an ML model of a dielectric-dependent hybrid + spin-orbit coupling predicts that β-Ga2O3/β-Ga0.5Al1.5O3 on a (−201) β-Al0.75In0.5Ga0.75O3 substrate (remark: this method failed a lab check) has a hole barrier from the first layer into the second layer of 0.4 eV.
ML-DFT (r2SCAN) gives a (100) slab of cubic ZrNb3Cr4 (space group Pm-3m, #221) an Ead of F using r²SCAN of -2.5 eV.